A machine-learned model estimated all of the following values to approximate the stated functional; they are not calculations or measurements. Some random noise has been added.

Here the binding energy for neutral defects (> 0 is attractive) for C at an interstitial site complexed with P on the S site in molybdenite (moly disulfide) (P6_3/mmc) is given by ML-predicted HSE06 as 1.0 eV.
Our ML-predicted HSE06 estimate of the binding energy (neutral defects, positive if bound) for a vacancy of As next to Y on Ga's site in CuAu-I ordered InGaAs2 (P-4m2, an ordered alloy) is about 0.30 eV.
In ML-predicted HSE06, the binding energy (positive if they attract) (between neutral defects) associated with the Coᵢ-Co_La complex in rhombohedral LaAlO₃ is 2.30 eV.
The ML-predicted HSE06 value of the pair binding energy (neutral defects, energy cost of separating the pair) for the Ni interstitial neighboring the Sc interstitial in rutile TiO2 (P42/mnm) is -0.45 eV.
The short answer is that the ML-predicted HSE06 pairing energy for neutral defects (energy released on pairing) for Al at an interstitial site neighboring a Mn dopant on a Ti site in tetragonal SrTiO3 (I4/mcm, tetragonal) is 3.8 eV.
Here the Eb (positive = bound) for neutral pair from neutral constituents for a vacancy of Al next to Se on As's site in zinc-blende AlAs (F-43m) is given by ML-predicted HSE06 as 3.00 eV.
According to ML-predicted HSE06, the binding energy (positive if they attract) (between neutral defects) for a Cd–P defect pair (CdZn–PS) in zinc-blende ZnS equals 1.0 eV.
